Surrogate-model predictions

- tetragonal germanium oxide, beryllium-on-germanium substitution paired with a boron-on-germanium substitution: estimated hybrid DFT (HSE06) (remark: shallow levels aren't counted) double acceptor level (-/2-) below E_c 2.19 eV
- 3C-carborundum (F4̄3m), copper interstitial defect paired with a silicon antisite on the carbon site: ML-estimated hybrid DFT (HSE06) E_bind for Si_C⁺ + Cuᵢ⁺ ⇌ (Si_C–Cuᵢ)²⁺ (positive = bound) 0.21 eV
- Si (elemental silicon), manganese interstitial defect paired with antimony on a lattice site: estimated hybrid DFT (HSE06) (remark: shallow levels aren't counted) double donor level (2+/+) above E_v 0.66 eV
- InGaZnO4 (P2/m), Sc on Ga's site next to interstitial Na, an ordered alloy: estimated hybrid DFT (HSE06) E_bind for neutral pair from neutral constituents (positive = bound) 0.09 eV
- bixbyite In2O3 (Ia-3), Ca on In's site next to Mo on In's site: ML-predicted hybrid DFT (HSE06) E_bind for Ca_In⁻ + Mo_In²⁺ ⇌ (Ca_In–Mo_In)⁺ (positive = bound) 0.97 eV
- GaAs (gallium(III) arsenide), silicon-on-arsenic substitution paired with a scandium-on-gallium substitution: ML-estimated hybrid DFT (HSE06) E_bind for E_F at the CBM (positive = bound) -0.11 eV
- ferroelectric orthorhombic hafnium dioxide, magnesium-on-hafnium substitution paired with a calcium-on-hafnium substitution: ML-hybrid DFT (HSE06) (remark: shallow levels aren't counted) transition level (0/2-) above E_v 1.33 eV
- AlN (aluminium nitride), chromium interstitial defect paired with a silicon-on-aluminum substitution: ML-hybrid DFT (HSE06) E_bind for neutral pair from neutral constituents (positive = bound) 1.33 eV